# Neural-network predictions for known or invented materials (not first-principles results)

matlockite-type PbBrF(001)/tetragonal HgCdTe2(001) [zincblende (100)] heterojunction; ML-r2SCAN+rVV10 with HSE06 band edges; valence offset (film less substrate): -2.5 eV
rhombohedral Mg4SnBi8Au in R3m; ML-r²SCAN; plasma frequency: 3.5 eV
orthorhombic VZn2 in Immm; ML-r²SCAN; phonon-limited resistivity at 300 K: 25 μΩ cm
TiPuO4 in Cmmm; ML-r²SCAN; energy of formation: -3.4 eV/atom
amorphous AlSiOxNy (Al:Si = 64:36, O:N = 35:65); ML-r2SCAN with HSE06's shift (remark: a learned potential made the glass; this method failed a lab check); estimated Tauc gap: 4.6 eV
rhombohedral Ba2Sr2SiGe in R3m; ML-r²SCAN; hole mass: 1.2 m_e
orthorhombic CaSmGa4 in Pmm2, (Ga_Sm + Sm_Ga) defect complex, charge: 0; ML-r²SCAN; energy to exchange two nearby atoms: 3.4 eV
Td-MoTe2 contact to 1L-SnS; ML-r2SCAN+rVV10 with HSE06 band edges (remark: this method failed a lab check); electron barrier: 1.6 eV
amorphous Nb0.45Ti0.29Si0.26O2.225; ML-r²SCAN (remark: a learned potential made the glass); static dielectric constant: 16
interface between Zn(0001) and rock salt-structured MgO(001); ML-r2SCAN+rVV10 with HSE06 band edges; electron barrier: 3.6 eV
SrCdAsBr in P32; ML-r2SCAN+rVV10; hole mass: 1.2 m_e
tetragonal TiPdSn in P-4m2; ML-r²SCAN; electronic permittivity: 23